Rough figures, taken from calculations and perturbed at random

- HfO2 [Pca21], Ti on Hf's site next to Zr on Hf's site: approximate HSE06 hybrid DFT binding energy (positive if they attract) (Ti_Hf(-2) + Zr_Hf(0) → Ti_Hf–Zr_Hf(-2)) -0.14 eV